Neural-network predictions for real and hypothetical materials (not calculations):

Calculations on a film of Sb(0001) on Ti-terminated Ti5Si3(0001) with ML-r²SCAN+rVV10 (remark: this method failed a lab check) yield a contact angle of 0 degrees.
Calculations on Sm3VO6 (#148) (absolute temperature 300 K) with ML-r²SCAN+U yield a lattice thermal conductivity in 100 nm grains of 3.0 W/(m K).
Calculations on AgGaSi3O8 (#2) with ML-r²SCAN yield an electron polaron binding of 156 meV.
With ML-r²SCAN+rVV10, we obtain for CsMo3Te3 (#176) a permittivity at 633 nm (ε1) of 16.
Calculations on Ba2MnNb2VO10 (#1) with ML-r²SCAN+U yield an estimated gap slope with log volume of 2.3 eV.
Calculations on YbPd(110) on top of TiAlN2(001) [rock salt (100)] with ML-r²SCAN+rVV10 yield a contact potential of 1.8 eV.
With ML-r²SCAN+rVV10, we obtain for C10H6CuN4CoS4 (#131) a hole mass (along c) of 3 m_e.
With ML-r²SCAN, we obtain for Cs2RbAlF6 (#166) a zero point energy of 43 meV/atom.
With ML-r²SCAN+rVV10, we obtain for a film of TiN(001) on Sr2TiO4(001) (remark: this method failed a lab check) a contact angle of 118 degrees.
Calculations on SrNiF6 (P-4n2) with ML-r²SCAN+U shifted to the HSE06 gap yield a refractive index at 589 nm (along c) of 1.8.
With ML-r²SCAN, we obtain for Sn2Pd3IrIn2 (#156) an elastic constant (C13) of 91 GPa.
With ML-r²SCAN, we obtain for RuCu4Ni (#123) a reflectance (650 nm) of 70 %.
Calculations on La3ZnO (#221) with ML-r²SCAN+rVV10 yield a states at Fermi level of 0.60 per eV per atom.
With ML-r²SCAN + SOC, we obtain for Li2RaP2 (#139) a valence spin splitting of 0.0 meV.
With ML-r²SCAN + SOC, we obtain for Cs3SnF7 (#100) a valence spin splitting of 0.0 meV.
Calculations on La2Ni3As5 (Ibam) with ML-r²SCAN yield a size of the spin polarisation at Fermi level of 2 %.
With ML-r²SCAN, we obtain for RhPd2Au3Sn4 (#38) a Young's modulus of 83 GPa.
With ML-r²SCAN+rVV10 and HSE06, we obtain for Sr10Ac2Gd3Cl35 (P21/c) a highest polar longitudinal frequency of 273 cm-1.
With ML-r²SCAN+rVV10, we obtain for Ag3TcI2Cl6 (#12) a states at Fermi level with spin-orbit coupling of 0.38 per eV per atom.
Calculations on ScNiB3 (#156) with ML-r²SCAN yield a magnetisation of 0.03 T.
With ML-r²SCAN, we obtain for SrBaTeO6 (P312) an estimated gap slope with log volume of -2.7 eV.
With ML-r²SCAN, we obtain for Mg2ZnCd3F12 (#2) a vibrational free energy (600 K) of -94 meV/atom.
With ML-r²SCAN+U, we obtain for YCr2Co2SnO9 (#8) (absolute temperature 300 K) a tunnelling percent of conductivity of 8.
With ML-r²SCAN, we obtain for Sr2IrAgTa (P4/mmm) a states at Fermi level of 0.6 per eV per atom.